Machine-learning estimates (not simulated directly).

[ML-r²SCAN] Sc6RuZn (space group I4/mmm): maximum Drude plasma frequency = 2.46 eV
[ML-r²SCAN] Cu-Pt compound Cu2Pt (space group I4/mmm, No. 139): maximum Drude plasma frequency = 7.20 eV
[ML-r²SCAN] Ce3Mg (space group Cmcm): maximum Drude plasma frequency = 2.43 eV
[ML-r²SCAN] Sb6GeSe3S2 (space group C2/m, No. 12): maximum Drude plasma frequency = 1.04 eV
[ML-r²SCAN] Cr-Au-Ga compound CrAu14Ga (space group Amm2, No. 38): maximum Drude plasma frequency = 5.68 eV
[ML-r²SCAN] Ir-Cu-Zn compound Ir2Cu3Zn3 (space group Pmmm, No. 47): maximum Drude plasma frequency = 6.01 eV
[ML-r²SCAN] Ba-Au-In compound Ba6AuIn2 (space group P4_2/mnm, No. 136): maximum Drude plasma frequency = 1.57 eV
[ML-r²SCAN] Ge2RhV (space group C2/m, No. 12): maximum Drude plasma frequency = 3.10 eV
[ML-r²SCAN] Sc-Cr-Ag compound ScCr2Ag (space group P4mm, No. 99): maximum Drude plasma frequency = 3.05 eV
[ML-r²SCAN] Sc3Mg3NiGe2 (scandium magnesium nickel germanide) (space group P-62m, No. 189): maximum Drude plasma frequency = 3.35 eV
[ML-r²SCAN] Sr2OsO4 (strontium osmium oxide) (space group I4/mmm, No. 139): maximum Drude plasma frequency = 3.52 eV
[ML-r²SCAN] Ni-Cu-Al compound Ni3CuAl2 (space group Cmmm, No. 65): maximum Drude plasma frequency = 5.71 eV
[ML-r²SCAN] La-Co-Ir-Pd compound La8CoIrPd2 (space group P2/m, No. 10): maximum Drude plasma frequency = 2.54 eV
[ML-r²SCAN] HfNiGa4 (space group Cmcm): maximum Drude plasma frequency = 4.31 eV
[ML-r²SCAN] Ba-Rh-Pt compound Ba4RhPt2 (space group C2/m, No. 12): maximum Drude plasma frequency = 2.67 eV
[ML-r²SCAN] Sr4Si3Cr (space group P4/mmm, No. 123): maximum Drude plasma frequency = 2.21 eV
[ML-r²SCAN] Ba-Pd-Au compound Ba2Pd5Au (space group Pbam, No. 55): maximum Drude plasma frequency = 3.48 eV
[ML-r²SCAN] Mn-Fe-Al compound MnFe2Al3 (space group P4/mmm, No. 123): maximum Drude plasma frequency = 3.56 eV
[ML-r²SCAN] Ba2NiAg (space group P21/m): maximum Drude plasma frequency = 3.36 eV
[ML-r²SCAN] Sc4Ru3Au6O3 (scandium ruthenium gold oxide) (space group Pmmm, No. 47): maximum Drude plasma frequency = 3.99 eV
[ML-r²SCAN] Ga8Sn7Mo8As (gallium tin molybdenum arsenide) (space group P3, No. 143): maximum Drude plasma frequency = 1.98 eV
[ML-r²SCAN] BaSrGe4 (space group P-3m1): maximum Drude plasma frequency = 1.94 eV
[ML-r²SCAN] Ca-Ag-Zn compound Ca2AgZn2 (space group C2/m, No. 12): maximum Drude plasma frequency = 4.56 eV
[ML-r²SCAN] InSiSn4GeIr (space group P-3m1, No. 164): maximum Drude plasma frequency = 4.00 eV
[ML-r²SCAN] Ca8AgN4 (calcium silver nitride) (space group I4/m, No. 87): maximum Drude plasma frequency = 2.72 eV
[ML-r²SCAN] Sc-Mg-Cu compound Sc3Mg2Cu4 (space group C2, No. 5): maximum Drude plasma frequency = 3.75 eV
[ML-r²SCAN] V-Fe-Pt compound V6FePt (space group Amm2, No. 38): maximum Drude plasma frequency = 3.89 eV
[ML-r²SCAN] Pt2VAs (platinum vanadium arsenide) (space group I4/mmm, No. 139): maximum Drude plasma frequency = 3.45 eV
[ML-r²SCAN] MoGeTe (space group Pca2_1, No. 29): maximum Drude plasma frequency = 1.49 eV
[ML-r²SCAN] Sc-Mn-Ga-Rh compound Sc4Mn3Ga3Rh10 (space group P4mm, No. 99): maximum Drude plasma frequency = 3.32 eV
[ML-r²SCAN] Au2DyB2C (space group I4/mmm, No. 139): maximum Drude plasma frequency = 5.51 eV
[ML-r²SCAN] La8CuSi5 (lanthanum copper silicide) (space group I-4, No. 82): maximum Drude plasma frequency = 1.25 eV